Neural-network predictions for materials that may not exist

Within ML-r2SCAN meta-GGA, a neutral Ni monovacancy in Y4Si6Ni5Pt (space group F-43m, no. 216) (Ni-rich growth conditions) is found to have a defect formation energy of 0.97 eV. A neutral O monovacancy in Gd5Si2LaO13 (space group Pm, no. 6) (O-rich growth conditions) was studied in ML-r2SCAN meta-GGA, where its defect formation energy equals 6.15 eV. A neutral O vacancy in Rb3YSi2O7 (space group P63/mmc) (O-rich) was studied in ML-r2SCAN meta-GGA, where its defect formation energy equals 6.25 eV. A neutral Y monovacancy in Y2GeO4(CO3) (space group P-1, no. 2) (Y-rich growth conditions) was studied in ML-r2SCAN meta-GGA, where its defect formation energy equals 15.11 eV. A neutral Se monovacancy in Sn5Te4Se (space group R3m, no. 160) (Se-rich growth conditions) was studied in ML-r2SCAN meta-GGA, where its defect formation energy equals 2.27 eV. A neutral Si monovacancy in Si3H9F6N3O2V2 (space group P222_1, no. 17) (Si-rich growth conditions) was studied in ML-r2SCAN+U+rVV10, where its defect formation energy equals 3.81 eV. Within ML-r2SCAN meta-GGA, a neutral Ni monovacancy in PrNiGe (space group I4_1md, no. 109) (Ni-rich growth conditions) is found to have a defect formation energy of 0.76 eV. A neutral Ta monovacancy in Ta2Al (space group P4_2/mnm, no. 136) (Ta-rich growth conditions) was studied in ML-r2SCAN meta-GGA, where its defect formation energy equals 3.08 eV. A neutral Tb monovacancy in Sr2TbNbO6 (space group P2_1/c, no. 14) (Tb-rich growth conditions) was studied in ML-r2SCAN meta-GGA, where its defect formation energy equals 13.31 eV. A neutral Na monovacancy in NaMgIrH6 (space group P4/nmm, no. 129) (Na-rich growth conditions) was studied in ML-r2SCAN meta-GGA, where its defect formation energy equals 3.29 eV. Within ML-r2SCAN meta-GGA, a neutral B monovacancy in LiB2PN4 (space group I-42m, no. 121) (B-rich growth conditions) is found to have a defect formation energy of 6.56 eV. Within ML-r2SCAN meta-GGA, a neutral Zn monovacancy in Zn2PN3 (space group Cmc2_1, no. 36) (Zn-rich growth conditions) is found to have a defect formation energy of 4.70 eV. A neutral Au vacancy in RhAuTe4 (space group P2/c) (Au-rich) was studied in ML-r2SCAN+rVV10, where its defect formation energy equals 1.09 eV. A neutral As vacancy in In3AlAs4 (space group P63mc) (As-rich) was studied in ML-r2SCAN+D4, where its defect formation energy equals 2.94 eV. A neutral O monovacancy in LuScAl2O6 (space group Pmc2_1, no. 26) (O-rich growth conditions) was studied in ML-r2SCAN+U, where its defect formation energy equals 7.06 eV. Within ML-r2SCAN meta-GGA, a neutral Mo monovacancy in Cu3MoO3 (space group P-1, no. 2) (Mo-rich growth conditions) is found to have a defect formation energy of 2.37 eV. Within ML-r2SCAN meta-GGA, a neutral N monovacancy in Mo8ON7 (space group Fm-3m, no. 225) (N-rich growth conditions) is found to have a defect formation energy of 0.69 eV. A neutral O monovacancy in wolframite-type MnWO4 (O-rich growth conditions) was studied in ML-r2SCAN+U, where its defect formation energy equals 5.36 eV. A neutral Mn vacancy in RbYMn2O5 (space group P4/mmm) (Mn-rich) was studied in ML-r2SCAN+U, where its defect formation energy equals 5.43 eV. A neutral Bi monovacancy in K2BiNbO6 (space group P4/mmm, no. 123) (Bi-rich growth conditions) was studied in ML-r2SCAN meta-GGA, where its defect formation energy equals 7.40 eV. A neutral O monovacancy in Mg3CdO4 (space group Cm, no. 8) (O-rich growth conditions) was studied in ML-r2SCAN meta-GGA, where its defect formation energy equals 4.07 eV. Within ML-r2SCAN+D4, a neutral S monovacancy in TaS (space group P6_3/m, no. 176) (S-rich growth conditions) is found to have a defect formation energy of 3.61 eV. A neutral Se monovacancy in Li3AgNp2Se6 (space group C2/m, no. 12) (Se-rich growth conditions) was studied in ML-r2SCAN+rVV10, where its defect formation energy equals 2.40 eV. Within ML-r2SCAN meta-GGA, a neutral Ga monovacancy in Lu3Pt2Ga9 (space group Imm2, no. 44) (Ga-rich growth conditions) is found to have a defect formation energy of 0.59 eV. A neutral O monovacancy in MnGaAsO4 (space group Pnma, no. 62) (O-rich growth conditions) was studied in ML-r2SCAN+U, where its defect formation energy equals 3.52 eV. Within ML-r2SCAN meta-GGA, a neutral O monovacancy in BiLuO3 (space group P2/c, no. 13) (O-rich growth conditions) is found to have a defect formation energy of 4.14 eV. Within ML-r2SCAN meta-GGA, a neutral Hf monovacancy in Hf2Rh3Al2 (space group Pn-3m, no. 224) (Hf-rich growth conditions) is found to have a defect formation energy of 1.93 eV. A neutral S vacancy in Sc2NaS (space group Cmcm) (S-rich) was studied in ML-r2SCAN+rVV10, where its defect formation energy equals 4.88 eV. A neutral O monovacancy in Sc4Zr3O12 (space group P-1, no. 2) (O-rich growth conditions) was studied in ML-r2SCAN meta-GGA, where its defect formation energy equals 6.43 eV. A neutral Te monovacancy in Sr3Ca4Zn4Sb4Te5 (space group R-3m, no. 166) (Te-rich growth conditions) was studied in ML-r2SCAN+rVV10, where its defect formation energy equals 4.64 eV. Within ML-r2SCAN+rVV10, a neutral Rb vacancy in RbHg2Br5 (space group P21/m) (Rb-rich) is found to have a defect formation energy of 5.31 eV. Within ML-r2SCAN meta-GGA, a neutral B monovacancy in Ru2B (space group I4/mcm, no. 140) (B-rich growth conditions) is found to have a defect formation energy of 1.34 eV.